Estimated by a model fitted to DFT

At the estimated DFT-HSE06 level, Mo on Be's site next to interstitial Cu in wurtzite BeO in P63mc shows a pair binding energy ((Mo_Be-Cu_i)[−] from Mo_Be[0] + Cu_i[−], positive if bound) of 2.46 eV.
At the ML-estimated DFT-HSE06 level, Se on F's site next to interstitial F in CaF2 in Fm-3m shows a pair binding energy (neutral defects, positive if bound) of 3.5 eV.
At the ML-predicted DFT-HSE06 level, the Ga–O complex (Ga_i–O_i) in wurtzite GaN in P6_3mc, hexagonal shows a pair binding energy ((Ga_i-O_i)[−] from Ga_i[+] + O_i[2−], positive if bound) of 1.94 eV.
At the ML-predicted DFT-HSE06 level, the Ni–Sr complex (Ni_Hf–Sr_Hf) in o-HfO2 in Pca2_1, orthorhombic shows a pair binding energy (neutral defects, positive if bound) of 1.33 eV.
According to ML-estimated DFT-HSE06, the Mn–Si complex (Mn_i–Si_i) in diamond cubic Si in Fd-3m, cubic has a pair binding energy (Fermi energy at mid-gap, positive if bound) of 2.13 eV.
At the ML-estimated DFT-HSE06 level, the Re–vacancy complex (Re_Al–V_O) in theta-Al2O3 shows a pair binding energy ((Re_Al-V_O)[−] from Re_Al[−] + V_O[0], positive if bound) of 1.4 eV.
At the ML-DFT-HSE06 level, the B–Mg complex (B_Al–Mg_Al) in rhombohedral LaAlO3 in R-3c, rhombohedral shows a pair binding energy (Fermi energy at mid-gap, positive if bound) of 0.19 eV.
According to ML-DFT-HSE06, Ga on Se's site next to interstitial H in 2H-WSe2 in P63/mmc has a pair binding energy ((Ga_Se-H_i)[0] from Ga_Se[−] + H_i[+], positive if bound) of 1.17 eV.
At the surrogate DFT-HSE06 level, the Ba–H complex (Ba_Hf–H_i) in zircon-type HfSiO4 shows a pair binding energy ((Ba_Hf-H_i)[−] from Ba_Hf[2−] + H_i[+], positive if bound) of 1.29 eV.
According to ML-estimated DFT-HSE06, the Ge–Na complex (Ge_Si–Na_Si) in α-quartz SiO2 has a pair binding energy (Fermi energy at mid-gap, positive if bound) of 0.23 eV.
According to ML-predicted DFT-HSE06, the C–Cu complex (C_Si–Cu_i) in 4H-SiC has a pair binding energy ((C_Si-Cu_i)[+] from C_Si[0] + Cu_i[+], positive if bound) of 0.79 eV.
According to ML-predicted DFT-HSE06, the Mg–Ti complex (Mg_B–Ti_B) in zinc-blende BN has a pair binding energy ((Mg_B-Ti_B)[+] from Mg_B[0] + Ti_B[+], positive if bound) of 0.61 eV.
According to ML-DFT-HSE06, Mn on La's site next to a vacancy of O in hexagonal La2O3 in P-3m1 has a pair binding energy ((Mn_La-V_O)[4−] from Mn_La[3−] + V_O[−], positive if bound) of 0.52 eV.
According to surrogate DFT-HSE06, the C–H complex (C_i–H_i) in zinc-blende InP has a pair binding energy (neutral defects, positive if bound) of 1.91 eV.
According to ML-predicted DFT-HSE06, the Ga–Re complex (Ga_Mg–Re_Mg) in B1 MgO has a pair binding energy ((Ga_Mg-Re_Mg)[2+] from Ga_Mg[+] + Re_Mg[+], positive if bound) of -0.26 eV.
According to surrogate DFT-HSE06, the Hf–Ti complex (Hf_W–Ti_W) in 2H-WS2 has a pair binding energy ((Hf_W-Ti_W)[−] from Hf_W[0] + Ti_W[−], positive if bound) of 0.26 eV.
At the ML-estimated DFT-HSE06 level, Hf on Zn's site next to In on Zn's site in zinc-blende ZnS in F-43m shows a pair binding energy ((Hf_Zn-In_Zn)[+] from Hf_Zn[0] + In_Zn[+], positive if bound) of 0.24 eV.
At the estimated DFT-HSE06 level, Si on Ge's site next to interstitial Be in rutile GeO2 in P42/mnm shows a pair binding energy ((Si_Ge-Be_i)[2+] from Si_Ge[0] + Be_i[2+], positive if bound) of 0.18 eV.
At the ML-estimated DFT-HSE06 level, the Na–Y complex (Na_Cu–Y_Cu) in cuprite (Cu2O) shows a pair binding energy (Fermi energy at the valence band edge, positive if bound) of 0.23 eV.
At the ML-DFT-HSE06 level, the vacancy–Li complex (V_Sn–Li_i) in alpha-SnO shows a pair binding energy (Fermi energy at mid-gap, positive if bound) of 1.48 eV.
According to estimated DFT-HSE06, a pair made of a lithium-for-scandium substitution and a sodium-for-scandium substitution in cubic Sc2O3 in Ia-3 has a pair binding energy ((Li_Sc-Na_Sc)[2−] from Li_Sc[0] + Na_Sc[2−], positive if bound) of 0.96 eV.
According to estimated DFT-HSE06, the Be–Nb complex (Be_Ce–Nb_Ce) in fluorite CeO2 has a pair binding energy ((Be_Ce-Nb_Ce)[+] from Be_Ce[0] + Nb_Ce[+], positive if bound) of 0.65 eV.
According to ML-estimated DFT-HSE06, the In–N complex (In_Al–N_i) in wurtzite AlN has a pair binding energy ((In_Al-N_i)[−] from In_Al[0] + N_i[−], positive if bound) of -0.08 eV.
At the ML-DFT-HSE06 level, Hf on Zr's site next to interstitial K in monoclinic ZrO2 in P21/c shows a pair binding energy (neutral defects, positive if bound) of 0.05 eV.